- Fe2O3 in #1, migration of the oxygen vacancy, ion charge: -2, path: the easiest: ML-r2SCAN on a learned potential's paths Em 0.90 eV
- Ag2HfTiO5 in #63, migration of the silver vacancy, ion charge: 2, path: the easiest: ML-HSE06 on a learned potential's paths Em 0.26 eV
- Ta3Au in #194, migration of the tantalum vacancy, path: the easiest: ML-r2SCAN on a learned potential's paths Em 1.15 eV
- BaSn2 in #62, migration of the barium vacancy, path: the easiest: ML-HSE06 on a learned potential's paths Em 1.01 eV